Values estimated by a neural network for materials that may not exist (not calculations)

Q: What does ML-r²SCAN+rVV10 with HSE06 band edges give for Fm-3m ThN(100) on Pnnm AlAs2(101) (remark: this method failed a lab check)?
A: The E_c − E_F at the interface is 0.81 eV.